Rough figures, taken from calculations and perturbed at random

approximate DFT-HSE06 gives a F$_\text{O}$-N$_\text{i}$ pair in monoclinic hafnium dioxide (remark: F_O–N_i can rearrange into a lower defect; N_i can rearrange into a lower defect) an association energy for (F$_\text{O}$-N$_\text{i}$)$^{•••}$ formed from F$_\text{O}^{•}$ + N$_\text{i}^{••}$ (> 0 is attractive) of 0.17 eV.